A fitted model's guesses for known or invented materials (not calculations).

Task: estimate the ML-r2SCAN result for a (001)-oriented surface of SrMgSbBr in P4/nmm, tetragonal.
Answer: IP 4.2 eV

Q: What does ML-r2SCAN give for AlCuSn<sub>2</sub> in P4/nmm, tetragonal?
A: The Drude plasma frequency is 7.6 eV.

Task: estimate the ML-r2SCAN+rVV10 result for monolayer arsenene on Pt(111).
Answer: work of adhesion W<sub>adh</sub> for rigid separation 1.9 J/m^2

Task: estimate the ML-HSE06 result for a (101)-oriented surface of C<sub>10</sub>H<sub>13</sub>Cl<sub>2</sub>NO<sub>4</sub> in P-1, triclinic (from the bulk band edges).
Answer: IP 6.5 eV

Task: estimate the ML-r2SCAN result for the (112) surface of Ni3Au4Zn in I4/mmm.
Answer: workfunction 4.8 eV

Task: estimate the ML-r2SCAN result for YScAs<sub>2</sub>Se<sub>2</sub> in I4/mmm, tetragonal.
Answer: compression modulus 81 GPa

Task: estimate the ML model of a learned potential result for amorphous Al73Ge27 oxynitride with 29% N.
Answer: mass per unit volume 3.3 g cm⁻³

Task: estimate the ML-r2SCAN result for a (110)-oriented surface of CuZn<sub>3</sub> in Pm-3m, cubic.
Answer: surface energy σ 1.0 J/m^2

Task: estimate the ML-r2SCAN result for CsBa<sub>4</sub>AcTe<sub>10</sub>W<sub>2</sub> in P-6m2, hexagonal.
Answer: E<sub>form</sub> -1.3 eV atom⁻¹

Q: What does ML-r2SCAN+U and HSE06 give for BaSrFe4O8 in Cmc21?
A: The static relative permittivity is 13.

Q: What does ML-r2SCAN with HSE06's shift give for W<sub>32</sub>Zr<sub>23</sub>Te<sub>45</sub> glass (at.%) (remark: a learned potential made the glass; this method failed a lab check)?
A: The predicted optical band gap (Tauc) is 1.8 eV.

Q: What does ML-r2SCAN with hybrid band edges give for a-AlGaO<sub>3</sub> on Ge (remark: a learned potential made the glass; this method failed a lab check)?
A: The CBO (barrier for electrons) is 1.3 eV.

Q: What does ML-r2SCAN give for a-Al<sub>2</sub>O<sub>3</sub> with a crystalline Sr metal gate (remark: a learned potential made the glass)?
A: The work of adhesion W<sub>ad</sub> for rigid separation is 2.7 J/m^2.

Q: What does ML-r2SCAN give for F<sub>2</sub>Te<sub>3</sub> in P2<sub>1</sub>/m, monoclinic?
A: The compression modulus is 19 GPa.

Q: What does ML-HSE06 give for CaHfTiNbO<sub>6</sub> in R3, rhombohedral?
A: The static relative permittivity is 22.

Q: What does ML-r2SCAN+rVV10 with HSE06 band edges give for Ag(001) bonded to SiC(11−20) (4H structure)?
A: The Schottky barrier height for electrons is 1.5 eV.